These calculated values have been blurred a little, so none is exact

compound; space group; system; theory; migration barrier for 3D diffusion [eV]
zinc selenide; F4̄3m; tin hopping between interstitial positions, zinc-blende, net charge 0; approximate DFT-r2SCAN; 0.15